Al2Mg2BaN4 (Cm) by ML-r2SCAN + SOC -> spin-splitting energy ΔE (CB) 0.1 meV
TbCsSiS4 (P212121) by ML-r2SCAN+rVV10 and r2SCAN -> thin-film piezo coefficient e31f (max.) 0.042 C/m²
Fe3VAs4O16 (Ama2) by ML-r2SCAN+U -> modulus of elasticity 124 GPa
PdSrH3 (C2/c) by ML-r2SCAN shifted to the HSE06 gap -> photon energy hν at the 10 per micron onset of direct absorption 2.21 eV
Al3Pt2Ca (P6/mmm) by ML-DFT (r2SCAN) -> crystal density 7.88 g/cc
sodium aluminum hexafluoride (P21/c) by ML-DFT (r2SCAN) -> Θ_D 478 K
RbBrO (Amm2) by ML-r2SCAN+rVV10 shifted to the HSE06 gap -> ideal solar cell efficiency for a 0.5 μm thick absorber with direct absorption only 0.4 %
V2Ti7SiAs2O26 (I212121) by ML-r2SCAN shifted to the HSE06 gap -> photon energy hν at the 1 per micron onset of direct absorption 3.98 eV
InGaN2(100) [Pmc21] [wurtzite (11-20)]/SrS2(001) [I4/mcm] junction by ML-r2SCAN+rVV10 -> shortest nearest-neighbour distance across the interface 2.19 Å
W2Zr4C3P3 (C2/c) by ML-DFT (r2SCAN) -> maximum plasma energy ħω_p 3.06 eV
Cl2Nb3Ga4 (P41212) by ML-DFT (r2SCAN) -> ρλ along the most favorable axis 28.7 ×10⁻¹⁶ Ω m²
a-Sb11Se89 by ML-r2SCAN+rVV10 (remark: a learned potential made the glass) -> average coordination number Z 2.1
Al4Pt3MgCa2 (P-4m2) by ML-DFT (r2SCAN) -> E_coh per atom 4.61 eV/atom
Zn3Hf3Ca6Se10S5 (Cm) by ML-r2SCAN+rVV10 -> estimated E_g^dir 1.13 eV
ZrLu2CaO6 (R3) by ML-hybrid DFT (HSE06) -> electronic part of the polarisability (α_el) 15.5 Å³ per formula unit
MnGdRbSe3 (Cmcm), T/K = 300 by ML-r2SCAN+rVV10 -> lattice thermal conductivity at a grain size of 100 nm 1.19 W m-1 K-1